Nb in Im-3m, no. 229, dilute-limit Si incorporation / ML-r2SCAN / ΔH_sol (elemental solute reference) -1.10 eV
Fe in Fm-3m, no. 225, dilute-limit Ge incorporation / ML-r2SCAN / ΔH_sol (elemental solute reference) -0.33 eV
Bi in R-3m, dilute In solute / ML-r2SCAN+rVV10 / ΔH_sol (elemental solute reference) 0.29 eV
Au in Fm-3m, no. 225, dilute-limit S incorporation / ML-r2SCAN / ΔH_sol (elemental solute reference) 1.44 eV
Co in Pm-3n, no. 223, dilute-limit Mo incorporation / ML-r2SCAN / ΔH_sol (elemental solute reference) 0.57 eV
body-centered cubic Pd, dilute-limit Ge incorporation / ML-r2SCAN / ΔH_sol (elemental solute reference) -1.47 eV
C in P63/mmc, no. 194, dilute Pb_C defect / ML-r2SCAN+rVV10 / ΔH_sol (elemental solute reference) 6.59 eV
Ti in P63/mmc, no. 194, dilute-limit Rh incorporation / ML-r2SCAN / ΔH_sol (elemental solute reference) -0.89 eV